crystal & symmetry & method & result \\
\hline
Mn$_{3}$Cr$_{13}$GeC$_{6}$(010) & Cmcm, No. 63 & ML-PBEsol & work function 4.7 eV \\
Ge$_{28}$As$_{13}$Se$_{54}$S$_{5}$ glass & - & an ML model of a learned potential & density 4.1 g/cm³ \\